Estimates, from a fitted model

# ML-estimated bulk modulus [GPa]; ML-estimated coefficient of thermal conductivity [W m⁻¹ K⁻¹]; ML-estimated modulus of elasticity [GPa]; ML-estimated modulus of rigidity [gigapascals]
CdNiN (P-62m) 139 22 140 53
Ce3Mo2Ni3P10 127 3.2 180 74
Ti0.6Fe0.4 162 12 180 68
Te2N 25.8 2.6 36 14.1
C2O 12.9 12 19 7.8
MnO3Te 58 1.7 71 28.6
Mn6Gd3Bi7 44.1 2.5 58 23.1
EuMnSn (P4/nmm) 44.1 2.6 70 29.7
Mo2O0.86N0.14 274 12 200 76
Ba0.37Sr0.63Zr0.4Ti0.6O3 (Pm-3m) 151 3.9 250 100
P0.9Au0.1 36.5 3.6 66 26.5
FeB2O4 184 8 220 87
Mg7V2H8O16 80 3.6 120 49.2
B4Ga (R-3m) 166 30 290 124
SbGeBr (P3m1) 23.6 2.1 32 12.6
LaMg3O12Ta3 154 1.7 200 76
Fe0.41Mn0.59 121 13 190 75
ordered Sn0.5Ge0.5Te2 23.5 0.9 33 13.0
PbB2Si2O8 86 3.2 140 60
Ga2NdPt 105 14 120 43.9
K2Ba(CO3)2 37.5 1.4 39 15.6
Ba3Ir2O7 122 2.3 120 43.1
C12Br7Cl3O 10.2 1.5 11 4.41
LuMnAg 79 13 100 36.9